Zr(0001) on Ti-terminated 211 MAX-structured Ti2AlN(0001) | ML-r2SCAN+rVV10 (remark: this method failed a lab check) | work of separation: 4.19 J/m²
CdGeK3O12 [Cmc2_1] | ML-r2SCAN+rVV10 | mean electron mass: 16.5 electron masses
triclinic Mg2V2O7(001)/hexagonal InGaO3(0001) heterostructure | ML-r2SCAN+rVV10 with HSE06 band edges | valence offset (film less substrate): -0.32 eV
amorphous germanium-sulfur (31 at.% Ge and 69 at.% S) | ML-r2SCAN+D3 (remark: a learned potential made the glass) | estimated gap without tail states: 2.39 eV
MnNiRuSi [F-43m] | ML-r2SCAN | bulk modulus: 222 GPa
O6PoPtRa [P312] | ML-r2SCAN | hole mass: 4.2 m_e
Ag3AlMg3 [Pm] | ML-r2SCAN | bulk modulus: 71 GPa
C10H12O14La2 [P-1] | ML-HSE06 | electronic permittivity: 2.64
a-Al43Nb1.8O27.6N27.6 | ML-r2SCAN+rVV10 (remark: a learned potential made the glass) | formation energy: -2.21 eV/atom
interface between TiSe and AlN(10-10) | ML-r2SCAN with HSE06 band edges (remark: this method failed a lab check) | electron barrier: 2.34 eV
Ca(YF4)2 [C2/m], interstitial F | ML-r2SCAN with HSE06 band edges (remark: further charges may be stable) | transition level above valence band (0/-1): 2.35 eV
Cmcm Y3Ge4(001) on P42/nmc ZrO2(001) | ML-r2SCAN+rVV10 (remark: this method failed a lab check) | work of separation: 1.43 J/m²